Machine-learning estimates, not calculations

According to estimated r2SCAN+rVV10, ZnF2(110) covered by V(110) (remark: this method failed a lab check: a work of adhesion's change between two substrates) has an interface separation energy of 1.64 J/m2.

At the estimated r2SCAN+rVV10 level, P3121 Te(10-10) on P3121 GeO2(10-11) shows a work of separation per unit area of 0.6 J/m2.

At the estimated r2SCAN+rVV10 level, I4/m Hf5Te4(110) on P-3m1 Ta2C(01-11) shows a work of separation per unit area of 1.91 J/m2.

At the estimated r2SCAN+rVV10 level, Co2MnSn(110) [Fm-3m] grown on ScNi2(111) [Fd-3m] shows a work of separation per unit area of 3.8 J/m2.

According to estimated r2SCAN+rVV10, Ir4Si5(001) [P21/m] grown on PbS(100) [Fm-3m] (remark: this method failed a lab check: work of separation) has a work of separation per unit area of 1.45 J/m2.

According to estimated r2SCAN+rVV10, WSi2(101) [I4/mmm] grown on BaTiF6(01-12) [R-3m] (remark: this method failed a lab check: work of separation) has a work of separation per unit area of 0.55 J/m2.

According to estimated r2SCAN+rVV10, Pm-3m FeCo(110) on Fd-3m LaRu2(110) has a work of separation per unit area of 3.76 J/m2.

At the estimated r2SCAN+rVV10 level, ErAs(100) [Fm-3m] grown on ZrN(100) [Fm-3m] shows a work of separation per unit area of 1.4 J/m2.

At the estimated r2SCAN+rVV10 level, FePd(101) [P4/mmm] grown on In(101) [I4/mmm] shows a work of separation per unit area of 2.37 J/m2.

At the estimated r2SCAN+rVV10 level, AgScO2(0001) [R-3m] grown on La2Zr2O7(110) [Fd-3m] shows a work of separation per unit area of 1.49 J/m2.

At the estimated r2SCAN+rVV10 level, In(101) on Nb2C(01−11) (anti-CdI2 structure) (remark: this method has passed no lab check, and failed one on pairs that react) shows an interface separation energy of 2.36 J/m2.

At the estimated r2SCAN+rVV10 level, Ta-terminated ε-TaN-structured TaN(0001) covered by Pb(001) (remark: this method has passed no lab check, and failed one on pairs that react) shows an interface separation energy of 3.02 J/m2.